an ML model of a dielectric-dependent hybrid+SOC predicts that the Ba0.5Pb0.5Ti0.5Ge0.5O3/PbZrO3 interface, coherently strained to (001)-oriented SrTiO3 (remark: this method failed a lab check) has a hole barrier from the first layer into the second of -0.3 eV. ML-r2SCAN+rVV10 predicts that TiO(NbO3)2 [No. 36] has a shear modulus of 62 GPa. ML-r2SCAN predicts that Ba2Ga3Ge [Cm] has a plasma frequency of 2.6 eV. ML-r2SCAN with HSE06 band edges gives a native F interstitial (F_{i}) in Y(CN2)F [No. 63] (remark: further charges may be stable) a transition level above valence band (0/-1) of 1.0 eV. ML-r2SCAN+U predicts that Cs3BS3 [No. 167] (remark: without LO-TO splitting) has a top optical phonon of 821 cm-1. ML-r2SCAN+rVV10 with HSE06 band edges gives NaHoS2(0001) deposited on RuTe2(110), fit 2 (remark: 4f levels left out) a valence offset (film less substrate) of 0.3 eV. ML-r2SCAN+rVV10 with HSE06 band edges predicts that ML PtS2 on a PdTe2 electrode (remark: this method failed a lab check) has an electron barrier of 0.7 eV. ML-r2SCAN predicts that amorphous Ge32Zn8Se60 (remark: a learned potential made the glass) has a static dielectric constant of 11. ML-r2SCAN+rVV10 with HSE06 band edges gives a Nb(110) coating on X1 oxyorthosilicate-type La2SiO5(100) an electron barrier of 1.8 eV. ML-r2SCAN+rVV10 predicts that glassy Al-Si-Ca-O (cation ratio Al:Si:Ca = 86:9:5) (remark: a learned potential made the glass) has a density of 3.1 g/cm³. ML-r2SCAN+rVV10 with HSE06 band edges gives Ru(0001) on top of Pb3O4(110) (remark: this method failed a lab check) an electron barrier of 0.2 eV. ML-r2SCAN predicts that SrRuIrGe2 [I-4m2] has an energy of formation of -0.6 eV/atom. ML-r2SCAN with HSE06 band edges predicts that Cd on AlGaN2(000-1) (remark: this method failed a lab check) has an electron barrier of 3.0 eV. ML-r2SCAN gives a neutral O vacancy defect (VO) in LiAg3O4 [No. 2] (O-rich) a defect formation energy of 0.9 eV. ML-r2SCAN predicts that BGdZnO4 [No. 107] (at 300 K) has an isotopically pure lattice thermal conductivity of 4 W/(m K). ML-r2SCAN predicts that Mg4In3Ge [No. 51] has an energy of formation of -0.1 eV/atom. ML-r2SCAN+rVV10 gives a Mo(110) coating on rock salt-type ZrN(110) (remark: this method failed a lab check) a work of separation of 3.9 J/m². ML-r2SCAN predicts that the (100) surface plane of WNi4Ge [No. 12] has an adsorption energy of H by r2SCAN of -0.8 eV. ML-r2SCAN+U predicts that YNiO3 [No. 167] has a bulk modulus of 191 GPa. ML-r2SCAN+U+rVV10 gives Ca2Co3O8 [No. 2] an energy of formation of -1.7 eV/atom. ML-r2SCAN predicts that a neutral Y vacancy in Y3Co8Sn4 [P63mc] (Y-rich) has a defect formation energy of 2.5 eV. ML-r2SCAN with HSE06 band edges predicts that a Fe dopant on a Sr site (FeSr) in Sr2CaMoO6 [No. 14] (remark: further charges may be stable) has a transition level above valence band (0/-1) of 3.5 eV. ML-r2SCAN+rVV10 with HSE06 band edges gives Ca2ZnN2(001) deposited on Cu2ZnSnS4(100) a valence offset (film less substrate) of 0.5 eV. ML-r2SCAN+rVV10 predicts that CsKNaAs [No. 194] (at 300 K) has an isotopically pure lattice thermal conductivity of 0.8 W/(m K). ML-HSE06+SOC gives the GaAs/GaAs interface, coherently strained to (110)-oriented Ge (remark: this method failed a lab check) an electron barrier from the first layer into the second of 0.0 eV. ML-r2SCAN+D3 predicts that glassy Se-Ge-As-Si (13 at.% Ge, 13 at.% As and 10 at.% Si, balance Se) (remark: a learned potential made the glass) has a formation energy of -0.2 eV/atom. an ML model of a learned potential predicts that glassy Si15La14.6Sr10Ta2.1O40.2N18.1 has a density of 4.9 g/cm³. ML-r2SCAN+rVV10 with HSE06 band edges predicts that TaMoN(001) on top of hexagonal MoS2(0001) (remark: this method failed a lab check) has an electron barrier of 0.3 eV. ML-r2SCAN gives Ni15Zn4Sb [P4/mmm] an estimated band gap of 0.0 eV. ML-r2SCAN gives Si4Zn5Ga [No. 123] a plasma frequency of 8.0 eV. ML-r2SCAN+rVV10 with HSE06 band edges predicts that Sc vacancy in ScS3 [P21/m] (in the growth that favours it most) (remark: further charges may be stable) has a formation energy with Fermi level in mid gap of 1.8 eV. ML-r2SCAN predicts that a-HfO2 covered by crystalline Mo3WN4, with 7 interfacial O atoms per nm² (remark: a learned potential made the glass) has a unrelaxed work of separation of 3.6 J/m².